Approximate values: calculated results with some random noise added.

For the In0.5Al0.5As/InP(001) interface, we find the approximate DFT-HSE06 conduction band offset (In0.5Al0.5As less InP) to be about 0.28 eV.
Approximate DFT-HSE06 puts the conduction band offset (Si0.5Ge0.5 less Ge) for the Si0.5Ge0.5/Ge(001) interface (remark: the alloy is an ordered stand-in) at about -0.12 eV.
For the interface of AlAs on GaAs(001), the conduction band offset (AlAs less GaAs) at the approximate DFT-HSE06 level of theory is about 0.28 eV.
Turning to the interface of Ge on Si0.25Ge0.75(001) (remark: the alloy is an ordered stand-in), the approximate DFT-r2SCAN conduction band offset (Ge less Si0.25Ge0.75) amounts to 0.04 eV.
Estimated conduction band offset (Al0.25Ga0.75N less GaN) for the Al0.25Ga0.75N/GaN(0001) interface (approximate DFT-HSE06): 0.15 eV.
This section concerns the GaAs/Ge(110) interface, whose conduction band offset (GaAs less Ge) in approximate DFT-HSE06 is about 0.26 eV.
The approximate DFT-HSE06 number for the conduction band offset (Al0.5Ga0.5As less GaAs) of the Al0.5Ga0.5As/GaAs(001) interface is about 0.2 eV.
